Estimates from a network trained on simulations

formula, space group, case, method, remark, result
amorphous Al₀.₇Ti₀.₃O₀.₃₇N₀.₈₆ on a GaN substrate, -, -, ML-r2SCAN with hybrid band edges, a learned potential made the glass; this method failed a lab check, band offset CBM(Al₀.₇Ti₀.₃O₀.₃₇N₀.₈₆) − CBM(GaN) 0.7 eV
"Fe-B-Ni glass (44 at.% B and 7 at.% Ni, balance Fe)", -, -, ML-DFT-r2SCAN, a learned potential made the glass, energy of formation from the elements 0.0 eV per atom
KZn2(BiO3)Cl2, R32, K vacancy, ML-r2SCAN with HSE06 band edges, further charges may be stable, acceptor ionization energy (0/-1) 1.0 eV
trigonal Rh₂PdIn₃, P3̄m1, -, ML-DFT-r2SCAN, -, bare plasma frequency ω_pl 5.1 eV
triclinic Li₇YCrCd₁₄In₉S₃₄, P1̄, -, ML-DFT-r2SCAN, -, r2SCAN electronic dielectric constant 5.5
Zr6O2N, P42/mnm, (101) surface, ML-DFT-r2SCAN, -, surface formation energy 2.0 J/m^2
NbWCo2, P4/nmm, -, ML-DFT-r2SCAN, -, bulk modulus B 225 GPa
LaCo in contact with amorphous ZrO₂, -, -, ML-DFT-r2SCAN, a learned potential made the glass, unrelaxed W_sep 3.1 J/m^2
orthorhombic dicalcium aluminate, Ima2, "vanadium-on-aluminum substitution, defect formation energy minimized over growth conditions", ML-r2SCAN with HSE06 band edges, further charges may be stable, defect formation enthalpy with the Fermi energy at midgap 0.1 eV
monoclinic GdAgPbSe₃, P2₁/m, at T = 300 K, ML-r2SCAN+rVV10, -, lattice thermal conductivity without isotope scattering 0.8 W/m-K
tetragonal BaMgNiS₃, P4₁2₁2, sodium-on-barium substitution (Na_Ba), ML-r2SCAN with HSE06 band edges, further charges may be stable, acceptor ionization energy (0/-1) 0.6 eV
HfPdCu2, Pmmn, "Pd and Hf on each other's sites, charge: 0", ML-DFT-r2SCAN, -, ΔE for site exchange of a nearby atom pair 1.6 eV
orthorhombic barium hexafluorohafnate, Cmme, interstitial fluorine (Fᵢ), ML-r2SCAN with HSE06 band edges, further charges may be stable, acceptor ionization energy (0/-1) 2.4 eV
cubic Ga₇AlAs₈, F4̄3m, "aluminum hopping between interstitial positions, ion charge: 3, path: the easiest", ML-r2SCAN on a learned potential's paths, -, E_m 1.0 eV
anti-PbCl2-type Cs₂S(001) covered by cubic Ir(100), -, -, ML-r2SCAN+rVV10 with HSE06 band edges, this method failed a lab check, Φ_Bn 1.8 eV
In₀.₇₅Ga₀.₂₅As₀.₈₁₂₅Sb₀.₁₈₇₅/InₓAl₁₋ₓP (x = 0.3125) interface (substrate: GaAs(110)), -, -, ML-HSE06+SOC, this method failed a lab check, band offset VBM(In₀.₇₅Ga₀.₂₅As₀.₈₁₂₅Sb₀.₁₈₇₅) − VBM(In₀.₃₁₂₅Al₀.₆₈₇₅P) 1.4 eV
Cs2PbPuSe4, P2/m, Pb on Pu's site, ML-DFT-HSE06, further charges may be stable, charge-state transition level (+1/0) referenced to the VBM 0.2 eV
I-42d CuAlS2(101) on P-3m1 BaMg2Sb2(0001), -, -, ML-r2SCAN+rVV10, this method failed a lab check, ideal work of separation 0.8 J/m^2
monoclinic RbC₁₀N₃H₉Cl₂, C2, -, ML-DFT-HSE06, -, estimated bandgap energy 2.1 eV
cubic Nb₃Fe, Pm3̄n, (310) face, ML-DFT-r2SCAN, -, surface formation energy 2.5 J/m^2
HfN(100) contact to 1L-MoS₂, -, -, ML-r2SCAN+rVV10, -, unrelaxed work of adhesion 1.5 J/m^2
"Y-Si-Al-O glass (28 at.% Si, 18 at.% Al and 14 at.% O, balance Y, mass density 2.955 g cm⁻³)", -, -, ML-r2SCAN+rVV10, a learned potential made the glass, elastic modulus 127 GPa
aluminum lanthanum magnesium silicon oxide glass (Al₀.₅₂La₀.₃₂Mg₀.₁Si₀.₀₆O₁.₄₈), -, -, ML-DFT-r2SCAN, a learned potential made the glass, estimated E_g (with band tails) 4.1 eV
paraelectric hexagonal YGaO₃, -, "yttrium vacancy diffusion, ion charge: 3, path: the easiest", ML-r2SCAN on a learned potential's paths, -, E_m 3.0 eV
CsLi2BaCl5, P4/mmm, -, ML-r2SCAN+rVV10, -, average electron effective mass 0.7 m_e
cubic Ca₆SnO₈, Fm3̄m, aluminum-on-tin substitution (Al_Sn), ML-r2SCAN with HSE06 band edges, further charges may be stable, acceptor ionization energy (0/-1) 1.6 eV
"Se-Ga-Ge glass (28 at.% Ga and 22 at.% Ge, balance Se)", -, -, ML-r2SCAN+D3, a learned potential made the glass, estimated energy gap excluding band tails 1.7 eV
GaAs0.375Sb0.625/Al0.9375Ga0.0625As on Al0.8125Ga0.1875As(001), -, -, ML-HSE06+SOC, this method failed a lab check, band offset VBM(GaAs₀.₃₇₅Sb₀.₆₂₅) − VBM(Al₀.₉₃₇₅Ga₀.₀₆₂₅As) 1.4 eV
monoclinic Ba₃Sn₂As₄, P2₁/c, -, ML-G0W0 with spin-orbit coupling, -, estimated bandgap energy 1.3 eV
monoclinic Cr₃MnGe₄, P2/m, -, ML-DFT-r2SCAN, -, bare plasma frequency ω_pl 2.9 eV
"Se-Ga-Ge glass (23 at.% Ga and 21 at.% Ge, balance Se)", -, -, ML-r2SCAN+rVV10, a learned potential made the glass, energy of formation from the elements -0.4 eV per atom
Ti₁₉.₅B₁₉.₅O₄₇N₁₄ glass, -, -, ML-DFT-r2SCAN, a learned potential made the glass, zero-frequency dielectric constant 15